Learned estimates of DFT results for possibly hypothetical materials

ML-r²SCAN+rVV10 with HSE06 band edges predicts that an iron dopant on an indium site (FeIn) in indium(III) selenide in #166 (remark: further charges may be stable) has a transition level above valence band (0/-1) of 0.7 eV.
ML-DFT-HSE06 predicts that a silicon dopant on an arsenic site (SiAs) in gallium arsenate in #152 (remark: further charges may be stable) has a transition level above valence band (0/-1) of 1.7 eV.
ML-DD-RSH-CAM gives a zirconium dopant on a dysprosium site (ZrDy) in DyRbS2 in #166 (remark: further charges may be stable; 4f levels left out) a transition level above valence band (0/-1) of 3.9 eV.
ML-DFT-HSE06 predicts that an arsenic dopant on a germanium site (AsGe) in Ga2Ge2O8Sr in #14 (remark: further charges may be stable) has a transition level above valence band (0/-1) of 4.1 eV.
ML-DFT-HSE06 gives an arsenic dopant on a silicon site (AsSi) in silicon pyrophosphate in #176 (remark: further charges may be stable) a transition level above valence band (0/-1) of 4.1 eV.
ML-r²SCAN+rVV10 with HSE06 band edges predicts that an antimony antisite on the selenium site (SbSe) in antimony selenide in #2 (remark: further charges may be stable) has a transition level above valence band (0/-1) of 0.8 eV.
ML-DD-RSH-CAM gives the phosphorus vacancy (VP) in AsBaPSn in #24 (remark: further charges may be stable) a transition level above valence band (0/-1) of 0.7 eV.
ML-DD-RSH-CAM predicts that the selenium vacancy (VSe) in magnesium selenide in #160 (remark: further charges may be stable) has a transition level above valence band (0/-1) of 4.4 eV.
ML-r²SCAN with HSE06 band edges predicts that Mn on Si's site in Os2Si3 in Pbcn (remark: further charges may be stable) has a transition level above valence band (0/-1) of 0.7 eV.
ML-DD-RSH-CAM predicts that a sulfur antisite on the germanium site (SGe) in GeO16S4Sb in #15 (remark: further charges may be stable) has a transition level above valence band (0/-1) of 3.5 eV.
ML-DFT-HSE06 predicts that a manganese dopant on an antimony site (MnSb) in ordered Ca3Sb1.5As0.5 in #14 (remark: further charges may be stable) has a transition level above valence band (0/-1) of 0.9 eV.
ML-DFT-HSE06 gives a zinc dopant on an arsenic site (ZnAs) in AsKSn in #186 (remark: further charges may be stable) a transition level above valence band (0/-1) of 0.2 eV.
ML-r²SCAN with HSE06 band edges predicts that the phosphorus vacancy (VP) in ordered CaSiSb1.5P0.5 in #5 (remark: further charges may be stable) has a transition level above valence band (0/-1) of 0.7 eV.
ML-DFT-HSE06 gives the antimony vacancy (VSb) in ordered ZnSiAs0.5Sb1.5 in #5 (remark: further charges may be stable) a transition level above valence band (0/-1) of 0.2 eV.
ML-r²SCAN with HSE06 band edges gives C on P's site in Ca3Ga2P4 in C2/c (remark: further charges may be stable) a transition level above valence band (0/-1) of 0.0 eV.
ML-DFT-HSE06 gives a gallium dopant on a germanium site (GaGe) in GeO6Se2 in #14 (remark: further charges may be stable) a transition level above valence band (0/-1) of 0.7 eV.